{"compound": "Ca5SrMg2Si4O16", "space_group": "#12", "method": "ML-DFT-r2SCAN", "formation enthalpy [eV atom⁻¹]": -3.28}